Please note that all values here are machine-learned estimates of the indicated method's results, not actual calculations or measurements. Some random noise has been added.

The entry for a Sr–W defect pair (Sr_Zr–W_Hf) in ordered Hf₀.₅Zr₀.₅O₂ (Pc, #7, chemically ordered alloy) records the surrogate DFT-HSE06 complex binding energy (neutral pair from neutral constituents, energy cost of separating the pair) as 2.2 eV.
Surrogate DFT-HSE06 | the Co<sub>Si</sub>–Li<sub>i</sub> pair in 3C-carborundum | E<sub>b</sub> for neutral defects (positive = bound) | 1.9 eV
When MoTe$_{2}$ monolayer with an adsorbed O atom sitting right next to an adsorbed vanadium atom is treated with surrogate DFT-HSE06, the neutral binding energy (referenced to the two isolated neutral defects, positive if pairing is favoured) is 1.5 eV.
At the surrogate DFT-HSE06 level, the pair binding energy (energy of the isolated neutral defects minus that of the neutral pair) for a pair of adjacent defects in MoTe$_{2}$ monolayer comprising Mg occupying one Te site and Sb at a site normally held by Mo is 1.6 eV.
Here the binding energy Eb (neutral pair from neutral constituents, energy released on pairing) for the O vacancy adjacent to a Li dopant on a Hf site (VO–LiHf) in monoclinic HfO2 (P21/c) is given by surrogate DFT-HSE06 as 7.3 eV.
In this work, the binding energy (positive if they attract) (between neutral defects) for Sc at an interstitial site adjacent to Zn at an interstitial site in GaAs (gallium monoarsenide) at the surrogate DFT-HSE06 level is 0.45 eV.
Based on surrogate DFT-HSE06, the E<sub>bind</sub> (neutral defects, energy cost of separating the pair) for the Cr<sub>i</sub>–Sn<sub>Ga</sub> center in beta-gallium sesquioxide is estimated at -0.7 eV.
The surrogate DFT-HSE06 data give the E$_{b}$ for neutral defects (energy cost of separating the pair) for a vacancy of O next to interstitial Cr in rutile TiO2 (P42/mnm) as 0.02 eV.
The table lists the surrogate DFT-HSE06 E_b (neutral pair from neutral constituents, > 0 is attractive) for a gallium vacancy defect next to a substitutional scandium impurity at the gallium site (Vac_Ga–Sc_Ga) in GaP (gallium monophosphide) as 0.4 eV.
